# Learned estimates of DFT results for known or invented materials (not first-principles results)

Compound, Functional, Remark, Result
AlSb/In0.1875Al0.8125As on InP(110), ML-HSE06 + SOC, this method failed a lab check, valence band offset ΔE_v (positive if lower in In0.1875Al0.8125As) 0.87 eV
AlAs/Hg0.5625Cd0.4375S0.5625Se0.4375 heterojunction on a (001) GaAs substrate, ML-HSE06 + SOC, this method failed a lab check, valence band offset ΔE_v (positive if lower in Hg0.5625Cd0.4375S0.5625Se0.4375) 0.02 eV
SiGe (59.375% Ge)/SiGe (90.625% Ge) heterojunction on a (110) Ge substrate, ML-HSE06 + SOC, this method failed a lab check, valence band offset ΔE_v (positive if lower in Si0.09375Ge0.90625) -0.19 eV
CdTe/HgMgTe (18.75% Hg) heterojunction on a (110) Zn0.6875Cd0.3125Te substrate, ML-HSE06 + SOC, this method failed a lab check, valence band offset ΔE_v (positive if lower in Hg0.1875Mg0.8125Te) 0.48 eV
InAs0.375P0.625/In0.9375Al0.0625As0.125P0.875 on InP(001), ML-HSE06 + SOC, this method failed a lab check, valence band offset ΔE_v (positive if lower in In0.9375Al0.0625As0.125P0.875) 0.20 eV
In0.625Ga0.375As0.4375P0.5625/In0.25Al0.375Ga0.375Sb heterojunction on a (001) GaAs substrate, ML-HSE06 + SOC, this method failed a lab check, valence band offset ΔE_v (positive if lower in In0.25Al0.375Ga0.375Sb) -1.17 eV
AlGaAs (6.25% Al)/In0.125Ga0.875P0.8125Sb0.1875 heterojunction on a (001) GaAs substrate, ML-HSE06 + SOC, this method failed a lab check, valence band offset ΔE_v (positive if lower in In0.125Ga0.875P0.8125Sb0.1875) 0.01 eV
AlAsP (43.75% P)/Al0.0625Ga0.9375As0.1875Sb0.8125 heterojunction on a (001) InP substrate, ML-HSE06 + SOC, this method failed a lab check, valence band offset ΔE_v (positive if lower in Al0.0625Ga0.9375As0.1875Sb0.8125) -1.19 eV
Hg0.6875Zn0.1875Cd0.125S0.0625Te0.9375/Hg0.375Cd0.625Se0.5625Te0.4375 heterojunction on a (001) CdTe substrate, ML-HSE06 + SOC, this method failed a lab check, valence band offset ΔE_v (positive if lower in Hg0.375Cd0.625Se0.5625Te0.4375) 0.29 eV
AlSb/GaAsSb (93.75% Sb) heterojunction on a (001) ZnTe substrate, ML-HSE06 + SOC, this method failed a lab check, valence band offset ΔE_v (positive if lower in GaAs0.0625Sb0.9375) -0.40 eV
In0.125Al0.8125Ga0.0625As0.6875P0.3125/InGaAs (37.5% In) heterojunction on a (110) GaP0.875Sb0.125 substrate, ML-HSE06 + SOC, this method failed a lab check, valence band offset ΔE_v (positive if lower in In0.375Ga0.625As) -0.76 eV
In0.125Al0.875N/Al0.5Ga0.5N on In0.125Ga0.875N(10−10), ML-HSE06 + SOC, this method failed a lab check, valence band offset ΔE_v (positive if lower in Al0.5Ga0.5N) -0.16 eV
InAlP (81.25% In)/AlGaSb (56.25% Al) heterojunction on a (001) In0.375Ga0.625As substrate, ML-HSE06 + SOC, this method failed a lab check, valence band offset ΔE_v (positive if lower in Al0.5625Ga0.4375Sb) -1.25 eV
InAs/In0.25Al0.75Sb on GaSb(001), ML-HSE06 + SOC, this method failed a lab check, valence band offset ΔE_v (positive if lower in In0.25Al0.75Sb) -0.39 eV
In0.5Ga0.5As0.5625P0.4375/Al0.4375Ga0.5625As0.5625P0.4375 heterojunction on a (110) Ge substrate, ML-HSE06 + SOC, this method failed a lab check, valence band offset ΔE_v (positive if lower in Al0.4375Ga0.5625As0.5625P0.4375) 0.35 eV
AlGaSb (68.75% Al)/In0.5Al0.5As0.625Sb0.375 heterojunction on a (001) Al0.8125Ga0.1875Sb substrate, ML-HSE06 + SOC, this method failed a lab check, valence band offset ΔE_v (positive if lower in In0.5Al0.5As0.625Sb0.375) 0.17 eV
In0.125Al0.8125Ga0.0625As0.875Sb0.125/Zn0.75Mg0.25S0.4375Te0.5625 on ZnTe(001), ML-HSE06 + SOC, this method failed a lab check, valence band offset ΔE_v (positive if lower in Zn0.75Mg0.25S0.4375Te0.5625) 0.42 eV
InAsSb (6.25% Sb)/GaAsSb (50% Sb) heterojunction on a (001) GaSb substrate, ML-HSE06 + SOC, this method failed a lab check, valence band offset ΔE_v (positive if lower in GaAs0.5Sb0.5) -0.38 eV
Zn0.8125Cd0.1875Se0.3125Te0.6875/InAlSb (18.75% In) heterojunction on a (110) GaSb substrate, ML-HSE06 + SOC, this method failed a lab check, valence band offset ΔE_v (positive if lower in In0.1875Al0.8125Sb) -0.75 eV
AlAsSb (93.75% Sb)/AlAsSb (50% Sb) heterojunction on a (001) GaSb substrate, ML-HSE06 + SOC, this method failed a lab check, valence band offset ΔE_v (positive if lower in AlAs0.5Sb0.5) 0.15 eV
GaSb/GaAs0.25Sb0.75 on GaSb(110), ML-HSE06 + SOC, this method failed a lab check, valence band offset ΔE_v (positive if lower in GaAs0.25Sb0.75) 0.06 eV
ZnCdTe (25% Zn)/CdSTe (62.5% Te) heterojunction on a (001) CdTe substrate, ML-HSE06 + SOC, this method failed a lab check, valence band offset ΔE_v (positive if lower in CdS0.375Te0.625) 0.14 eV
InGaAs (31.25% In)/In0.0625Al0.9375As0.8125Sb0.1875 heterojunction on a (110) InP substrate, ML-HSE06 + SOC, this method failed a lab check, valence band offset ΔE_v (positive if lower in In0.0625Al0.9375As0.8125Sb0.1875) 0.26 eV
AlGaAs (56.25% Al)/SiGe (68.75% Ge) heterojunction on a (001) Si substrate, ML-HSE06 + SOC, this method failed a lab check, valence band offset ΔE_v (positive if lower in Si0.3125Ge0.6875) -0.59 eV
In0.0625Ga0.9375Sb/GaSb on In0.0625Ga0.9375Sb(001), ML-HSE06 + SOC, this method failed a lab check, valence band offset ΔE_v (positive if lower in GaSb) 0.00 eV
In0.5Ga0.5As0.4375Sb0.5625/InPSb (56.25% Sb) heterojunction on a (001) GaSb substrate, ML-HSE06 + SOC, this method failed a lab check, valence band offset ΔE_v (positive if lower in InP0.4375Sb0.5625) 0.02 eV
AlGaAs (62.5% Al)/AlAs heterojunction on a (001) GaP substrate, ML-HSE06 + SOC, this method failed a lab check, valence band offset ΔE_v (positive if lower in AlAs) 0.25 eV
GaP/ZnTe on ZnTe(001), ML-HSE06 + SOC, this method failed a lab check, valence band offset ΔE_v (positive if lower in ZnTe) 0.15 eV
AlAs/MgS0.8125Se0.1875 on Si0.75Ge0.25(001), ML-HSE06 + SOC, this method failed a lab check, valence band offset ΔE_v (positive if lower in MgS0.8125Se0.1875) 1.99 eV
Cd0.1875Mg0.8125Se/InAs0.1875P0.8125 on InP(001), ML-HSE06 + SOC, this method failed a lab check, valence band offset ΔE_v (positive if lower in InAs0.1875P0.8125) -1.20 eV
InGaAs (75% In)/In0.3125Al0.5Ga0.1875Sb heterojunction on a (001) InAs substrate, ML-HSE06 + SOC, this method failed a lab check, valence band offset ΔE_v (positive if lower in In0.3125Al0.5Ga0.1875Sb) -0.46 eV
Si0.15625Ge0.84375/Si0.25Ge0.75 on Ge(110), ML-HSE06 + SOC, this method failed a lab check, valence band offset ΔE_v (positive if lower in Si0.25Ge0.75) 0.06 eV